Estimates from a network trained on simulations (not first-principles results):

[ML-hybrid DFT (HSE06)] BaSe3 (P-421m), (110) surface, from the bulk band edges: ionisation energy = 4.40 eV
[ML-DFT (r2SCAN)] LaOSn (P2/m): modulus of elasticity in shear = 28.2 GPa
[ML-DFT (r2SCAN)] PdZnIn4 (P4/mmm), In and Pd on each other's sites, charge: 0: formation energy of a pair of neighbouring anti-site defects = 1.37 eV
[ML-hybrid DFT (HSE06)] Zn2V2O7 (C2/m), (021) surface, from the bulk band edges: ionisation energy = 8.86 eV
[ML-hybrid DFT (HSE06)] Ba3Cd6SnI3Cl17 (P-6): estimated band gap Eg = 3.61 eV
[ML-r2SCAN with HSE06 band edges] ordered AgAlSe0.5S1.5 (C2), Sr on the Ag site, in the growth that favours it most (remark: further charges may be stable): defect formation energy E^f for a mid-gap Fermi level = 1.47 eV
[ML-DFT (r2SCAN)] Ba4MgSn11O16 (Pm), (10-1) surface: surface energy γ = 0.41 J/m2
[ML-r2SCAN+rVV10] amorphous Sb7Se62S31 (remark: a learned potential made the glass): elastic modulus = 11.5 GPa
[ML-r2SCAN with hybrid band edges] Al0.6Ti0.4N1.13/gallium nitride stack (remark: a learned potential made the glass; this method failed a lab check): electron injection barrier = 0.32 eV
[ML-DFT (r2SCAN)] TlGe23S48 (P1): compression modulus = 17.2 GPa
[ML-r2SCAN+rVV10] glassy (Al2O3)0.319(ZnO)0.551(B2O3)0.13 (remark: a learned potential made the glass): elastic modulus = 102 GPa
[ML-hybrid DFT (HSE06)] AgSc5S8 (C2): estimated band gap Eg = 1.82 eV
[ML-DFT (r2SCAN)] Li (Fm-3m), dilute Co solute: enthalpy of dissolution of the solute from its elemental form = 0.89 eV
[ML-r2SCAN+U] Cr4O5F2 (P1), (001) surface, from the bulk band edges: ionisation energy = 6.56 eV
[ML-DFT (r2SCAN)] LiAgCdSnSe4 (I-4): high-frequency dielectric constant ε∞ = 6.78
[ML-r2SCAN+rVV10] cadmium(0001) on silver indium selenide (110), lattice match 2 (remark: this method failed a lab check): work of separation (WoS) = 0.62 J/m2
[ML-HSEsol] LiMgAlP2 (P21/c): static k value = 12.1
[ML-DFT (r2SCAN)] glassy (SiO2)0.72(MgO)0.204(Al2O3)0.075 (remark: a learned potential made the glass): static k value = 5.33
[an ML model of a dielectric-dependent hybrid + SOC] β-Al1.5In0.5O3/β-In0.25Ga1.75O3 heterojunction (substrate: β-Al0.5Ga1.5O3(−201)) (remark: this method failed a lab check): VBO (β-Al1.5In0.5O3 relative to β-In0.25Ga1.75O3) = -0.18 eV
[ML-r2SCAN+rVV10] lead(001)/calcium fluoride (111) (fluorite type) (remark: this method failed a lab check): interfacial cleavage energy = 0.24 J/m2
[ML-r2SCAN+rVV10 with HSE06 band edges] copper(001)/sodium fluoride (001) (rock salt type): n-type barrier height = 3.98 eV
[ML-r2SCAN+rVV10 with HSE06 band edges] iridium(111)/tantalum pentoxide (111) (B-type pentoxide type): n-type barrier height = 1.57 eV
[ML-r2SCAN+rVV10] glassy (Ta2O5)0.463(Al2O3)0.389(HfO2)0.148 (remark: a learned potential made the glass): elastic modulus = 111 GPa
[ML-DFT (r2SCAN)] Sr2Pd4CuSb3 (P-4m2), neutral Cu vacancy, Cu-rich: ΔEf = 0.23 eV